Estimates, from a fitted model

# ML-estimated E_g [electronvolts]; ML-estimated Young's modulus [GPa]; ML-estimated Debye temperature θ_D [K]; ML-estimated dielectric constant; ML-estimated volume per atom [Å³]
In₀.₁Ga₀.₉Sb is 0.63 76 260 16.2 29
Pb₂PdBr₆ is 1.8 20.3 120 12.9 30
LaYAl2O6 is 6.5 281 620 21.1 10.7
Na₂Mg₆Al₆Sb₂Te₁₉ is 1.5 32.1 180 11.8 31
NaTa₂S₁₀F is 1.8 32.7 210 9.2 23
S0.25Se0.75OF2 is 5.3 17.0 180 5.5 15.4
AgAl0.9In0.1Te2 is 2.1 45.0 180 9.2 30
KCdSiO₃F (P6̄m2, #187) is 5.1 80 360 9.9 14.6
Cmcm C4H19K19Hg7N4S19 is 2.7 22.2 180 9.1 21
AgGa₀.₀₉Bi₀.₉₁Te₂ is 0.30 45.3 150 68 29
K₂SnGa₂S₆ is 2.6 32.8 220 8.9 26
Cs₂Sn₀.₉Os₀.₁Cl₆ is 2.8 12.8 130 5.8 31
Mo₀.₇₂W₀.₂₈Se₁.₃₈S₀.₆₂ is 1.7 90 270 13.3 19.5
ZrV0.1As1.9O7 is 4.1 94 410 10.6 15.2
Zn₀.₂₃Cd₀.₅Se₀.₇₇S₀.₅ is 1.9 58 230 14.7 23
Mg₂LaS₆ is 2.7 83 350 12.3 21
Na₂ZrMn₂Ge₄O₁₅ is 2.6 103 440 11.0 12.7
CsK₂SeS₆ is 2.4 19.9 180 7.3 29
Cu₁.₉₆Zn₀.₉₉Ge₀.₂₇₁₆Na₀.₀₀₈₄Sn₀.₇₄O₄ is 1.9 99 360 9.8 12.6
In₀.₃₃Ga₀.₆₇Sb is 0.47 70 240 16.4 30
NaPrS₂ is 3.3 68 290 13.8 24
Ba₇V₄MoO₂₀ (P3m1, #156) is 2.9 77 320 12.8 16.0
Cs₂LiYCl₅.₁Br₀.₉ is 7.1 28.4 200 8.0 30
Cs₂Dy₂Sn₂Zn₃O₁₁ is 3.8 124 340 12.7 14.9